compound & space group & case & theory & remark & result \\
\hline
Sc6AlSn & P4/mmm & (112) surface & ML-DFT-r2SCAN & - & surface formation energy 1.22 J m-2 \\
Sr2HfTcO6 & Fm-3m & - & ML-DFT-r2SCAN & - & hole effective mass 1.92 m_0 \\
PtSn$_{4}$ in contact with c-BN(001) & - & - & ML-DFT-r2SCAN & - & interface energy 4.66 J m-2 \\
C$_{4}$H$_{7}$NO$_{4}$ & #9 & N on the H site & ML-DFT-HSE06 & further charges may be stable & E(0/+1) - E$_{VBM}$ 1.00 eV \\
amorphous Ge23Si13Te36Se28 & - & - & ML-r2SCAN+D3 & a learned potential made the glass & predicted E$_{g}$ (without band tails) 1.26 eV \\
HfVFe$_{4}$ & #216 & neutral vanadium monovacancy, V-rich chemical potentials & ML-DFT-r2SCAN & - & E$_{f}$ 2.31 eV \\
a-Al$_{35}$Co$_{43}$Hf$_{11}$Ti$_{11}$ & - & - & ML-DFT-r2SCAN & a learned potential made the glass & energy of formation -0.25 eV/atom \\
ditantalum silicide in contact with Cd$_{2}$SeTe(001) & - & - & ML-r2SCAN with HSE06 band edges & this method failed a lab check & electron injection barrier -0.01 eV \\
MoAuP & #189 & - & ML-DFT-r2SCAN & - & intrinsic resistivity at 300 K 65 uOhm cm \\
amorphous SiO$_{2}$/HfO$_{2}$ interface modified by an oxide layer of 50 at.% Ce and 50 at.% Th on a cation basis & - & - & ML-DFT-r2SCAN & a learned potential made the glass; this method failed a lab check; the HfO2 is largely crystalline & threshold voltage shift ΔV$_{th}$ -0.456 V \\
double-layer VSe$_{2}$Br$_{2}$ & - & - & ML-r2SCAN+rVV10 & this method failed a lab check & work of separation 0.229 J m-2 \\
glassy Ga$_{0.88}$Ba$_{0.12}$O$_{1.44}$ & - & - & ML-DFT-r2SCAN & a learned potential made the glass & static k value 11.3 \\
PtBe$_{4}$Al & #186 & (11$\bar{2}$0)-oriented surface & ML-RPBE & - & DFT-RPBE adsorption energy E$_{ads}$ of S -1.96 eV \\
Nb$_{3}$SBr$_{7}$ & #156 & O on the Br site & ML-DFT-HSE06 & further charges may be stable & E(-1/0) - E$_{VBM}$ 1.22 eV \\
PbRb$_{2}$O$_{4}$ & #227 & (100)-oriented surface & ML-RPBE & - & ΔE$_{ads}$(COOH) at the RPBE level -0.59 eV \\
glassy Ge$_{31}$Se$_{25}$Si$_{10}$Te$_{34}$ & - & - & ML-r2SCAN+rVV10 & a learned potential made the glass & elastic modulus 21.9 GPa \\
InGaSb$_{2}$ covered by a-La$_{0.7}$Si$_{0.3}$O$_{1.65}$ & - & - & ML-r2SCAN with hybrid band edges & a learned potential made the glass; this method failed a lab check & CBM of La$_{0.7}$Si$_{0.3}$O$_{1.65}$ relative to InGaSb$_{2}$ 3.38 eV \\
Rh$_{4}$In$_{3}$Si & #123 & (001)-oriented surface & ML-DFT-r2SCAN & - & electron work function 3.82 eV \\
PbTiO3/Ba0.5Pb0.5Hf0.25Sn0.75O3 on NdGaO3(001) & - & - & an ML model of a dielectric-dependent hybrid+SOC & this method failed a lab check & VBM of PbTiO$_{3}$ relative to Ba$_{0.5}$Pb$_{0.5}$Hf$_{0.25}$Sn$_{0.75}$O$_{3}$ 0.91 eV \\
monolayer WSi2N4 on Pt(100) & - & - & ML-r2SCAN+rVV10 & - & W$_{ad}$ (unrelaxed) 0.59 J m-2 \\
Li$_{2}$Ga$_{2}$TiGeO$_{8}$ & #2 & - & ML-DFT-HSE06 & - & predicted E$_{gap}$ 4.73 eV \\
PdGa on ZnO(000-1) & - & - & ML-r2SCAN with HSE06 band edges & this method failed a lab check & electron injection barrier 0.16 eV \\
Mg$_{2}$SnGeP$_{4}$ & #7 & (032)-oriented surface & ML-r2SCAN+rVV10 & - & surface formation energy 0.88 J m-2 \\
β-AlIn$_{0.25}$Ga$_{0.75}$O$_{3}$–β-Ga$_{2}$O$_{3}$ heterointerface (substrate: β-In$_{0.25}$Ga$_{1.75}$O$_{3}$(001)) & - & - & an ML model of a dielectric-dependent hybrid+SOC & this method failed a lab check & CBM of β-Ga$_{2}$O$_{3}$ relative to β-AlIn$_{0.25}$Ga$_{0.75}$O$_{3}$ -0.55 eV \\